About these data: all values are estimated by a machine-learned model of the named method and are neither calculated nor measured. Some random noise has been added.

Going by ML-estimated hybrid DFT (HSE06), the pair binding energy for neutral defects (positive if bound) for Au$_{i}$–Zr$_{i}$ in monoclinic InGaZnO$_{4}$ (P2/m, #10, ordered alloy structure) should be about 2.1 eV.
With the ML-estimated hybrid DFT (HSE06) functional, the stepwise interstitial binding energy for the complex formed when an interstitial Cu atom joins the dopant-decorated vacancy Te4V in Si (remark: all defects neutral) works out to 1.07 eV.
The ML-estimated hybrid DFT (HSE06) number for the binding energy for neutral pair from neutral constituents (positive means attraction) of a defect pair of an O monovacancy and Cr on the Hf site (VO–CrHf) in HfO<sub>2</sub> (Pca2<sub>1</sub>) is 3.59 eV.
The value we adopt for the ML-estimated hybrid DFT (HSE06) E_b for neutral defects (positive if bound) of the (Y(Si) + Ba(Si)) complex in zinc-blende SiGe (ordered alloy phase) is 1.5 eV.
ML-estimated hybrid DFT (HSE06) puts the stepwise interstitial binding energy for a single Li interstitial held at the Mg3V complex in Si (remark: all defects neutral) at 1.30 eV.
For the Al (111)/HfO2 (101) (tetragonal zirconia structure) boundary decorated with 6.7 N atoms per square nanometre (remark: not checked against measurements), the relaxed separation work at the ML-estimated DFT (r2SCAN) level of theory is 1.6 J/m^2.
Note on a nearest-neighbor Fe(i)–C(Zn) pair in ZnSe: pairing energy (> 0 is attractive) for neutral defects with ML-estimated hybrid DFT (HSE06) is about 4.2 eV.
Our ML-estimated DFT (r2SCAN) estimate of the relaxed separation work for an overlayer of Mg (0001) on TiC (001) (rock salt structure) with O impurities at 1.4e15 cm⁻² at the buried interface (remark: not checked against measurements) is about 0.04 J/m^2.
The predicted binding energy E_b for neutral defects (> 0 is attractive) for a nearest-neighbor Ni_Ge–Sc_Ge pair in zinc-blende Si0.5Ge0.5 (F-43m, atomically ordered alloy), using ML-estimated hybrid DFT (HSE06), is 1.0 eV.
Using ML-estimated r2SCAN+rVV10, we find that the film-substrate work of separation (including relaxation, with the impurity remaining on the surface where it is more stable) for Cu (111) bonded to TiSi-terminated Ti5Si3 (0001) (Mn5Si3 structure) with Zr impurities at 1.0e15 cm⁻² in between (remark: this method has passed no lab check, and failed one on pairs that react) is 3.2 J/m^2.
Using ML-estimated hybrid DFT (HSE06), we find that the interstitial trapping energy (energy before capture minus energy after, neutral charge states throughout) for the defect in diamond cubic Si made by adding an interstitial Sc atom to the dopant-decorated vacancy Mg3V is about 2.46 eV.
